{"compound": "SrMoO4(001) (I4_1/a) contacted by TiSi2(021) (Cmcm), coincidence cell 2", "method": "ML-r2SCAN+rVV10 with HSE06 band edges", "remark": "this method failed a lab check", "electron barrier [eV]": 0.63}